Cr$_3$GaS$_5$(11$\bar{2}$) slab (P1) | ML-r²SCAN+rVV10 | predicted gap at face 0.6 eV
CuO$_6$Sn$_2$Sr (Pmc2$_1$), 300 K | ML-r2SCAN | lattice thermal diffusivity 2.0 mm²/s